Estimated by a model fitted to DFT

ML-predicted HSE06 gives interstitial Co atoms [0] in Ge (diamond-cubic) a kinetic barrier to long-range diffusion of 0.12 eV.
estimated HSE06 predicts that a vacant O site next to a V_O vacancy in rock-salt MgO (remark: shallow levels aren't counted) has a +3/+2 charge-state transition energy above the VBM of 2.14 eV.
estimated HSE06 predicts that In on the Zr sublattice paired with the Ge_Zr substitutional defect at nearest-neighbour distance in monoclinic ZrO2 has a defect-pair binding energy for Ge_Zr(+1) + In_Zr(+1) → Ge_Zr–In_Zr(+2) of 0.27 eV.
ML-estimated HSE06 predicts that one Ge atom in place of a host Al atom and Re on the Al sublattice on neighbouring sites in wurtzite AlN (remark: shallow levels aren't counted) has a transition level above valence band (+2/+1) of 2.78 eV.
estimated HSE06 predicts that interstitial Cl paired with a single Sn atom replacing In at nearest-neighbour distance in bixbyite In2O3 has an energy gain upon Sn_In(+1) + Cl_i(+1) → Sn_In–Cl_i(+2) of -0.45 eV.
estimated HSE06 gives nitrogen at an oxygen site beside nitrogen at an oxygen site in monoclinic HfO2 (space group P21/c) a complex binding energy for total charge +4 of 2.91 eV.
estimated r2SCAN predicts that mobile interstitial Ta in charge state +1 in BAs (space group F-43m) (zinc-blende) has a rate-limiting migration barrier of 2.73 eV.
ML-predicted HSE06 predicts that Fe occupying one Hf site and Sn occupying one Si site side by side in zircon-type HfSiO4 has a binding energy (positive if they attract) (Fe_Hf(+2) + Sn_Si(0) → Fe_Hf–Sn_Si(+2)) of 0.23 eV.
estimated HSE06 predicts that Li substituting for Al next to a Na atom at an interstitial site in α-Al2O3 (space group R-3c) (remark: shallow levels aren't counted) has a ε(+2/+1) − E_V of 0.32 eV.
ML-predicted HSE06 gives the 1NN complex of a vacancy left by a missing O atom with Zn on the Zr sublattice in HfZrO4 (space group Pc) (an ordered alloy) a E_B (neutral) of 7.07 eV.
estimated HSE06 predicts that a complex of substitutional sulfur on the nitrogen sublattice and interstitial sodium in wurtzite GaN has a binding energy (positive if they attract) (S_N(+1) + Na_i(+1) → S_N–Na_i(+2)) of -0.42 eV.
ML-predicted HSE06 predicts that the Mg_Ga-Sn_Ga complex in zinc-blende GaP has a charge-conserving binding energy for Mg_Ga(-1) + Sn_Ga(+1) → Mg_Ga–Sn_Ga(0) of 0.34 eV.
ML-predicted HSE06 predicts that P at a site normally held by Ga directly beside the Na_i defect in β-Ga2O3 has a binding energy (positive if they attract) (P_Ga(0) + Na_i(+1) → P_Ga–Na_i(+1)) of 0.38 eV.
ML-estimated HSE06 gives Ti on Si's site next to interstitial Co in 4H-SiC (space group P63mc) a binding energy (positive if they attract) (Ti_Si(0) + Co_i(+1) → Ti_Si–Co_i(+1)) of 0.53 eV.
estimated HSE06 predicts that interstitial Sn [0] in ZnSe (space group F-43m) (zinc-blende) has an activation energy for migration of 0.75 eV.
surrogate HSE06 predicts that the C_Y substitutional defect paired with the Nb_Y substitutional defect at nearest-neighbour distance in cubic Y2O3 (space group Ia-3) has a binding energy of the +3 complex of 0.67 eV.